Within ML-DFT-HSE06, Sr<sub>3</sub>TaAs<sub>3</sub>O(001) surface in Pnma (from the bulk band edges) is found to have an ionization energy of 4.05 eV.
Within ML-DFT-r2SCAN, SmDyCo<sub>2</sub>CuNi in P4/nmm (remark: 4f levels left out) is found to have a predicted band gap of 0.00 eV.
Within ML-DFT-r2SCAN, Ca3Si2Ge3Pd in R-3m is found to have a predicted band gap of 0.00 eV.
Within ML-DFT-PBEsol, Na<sub>2</sub>Cd<sub>3</sub>Si<sub>3</sub>O<sub>10</sub>(010) surface in C2/c is found to have an ionization energy of 5.74 eV.
Within ML-r2SCAN+rVV10, ZrSiTe/monolayer ZrS<sub>3</sub> is found to have a unrelaxed work of separation of 0.28 J/m².
Within ML-DFT-r2SCAN, Ti<sub>5</sub>NbIn<sub>6</sub> in Cm is found to have a shear modulus of 55 GPa.
Cs<sub>3</sub>NbTe<sub>4</sub>(001) surface in Pnma was studied in ML-r2SCAN+rVV10, where its ionization energy equals 4.18 eV.
Cobalt diffusing interstitially in FeCoSi in Pnma (path: the easiest) was studied in ML-r2SCAN on a learned potential's paths, where its migration barrier equals 0.73 eV.